* Ag2ThBr4Cl2 (No. 12): ML-r²SCAN+rVV10 formation energy -1.40 eV per atom
* Ba2HfWO6 (No. 15): ML-HSE06 hybrid DFT high-frequency dielectric constant 5.15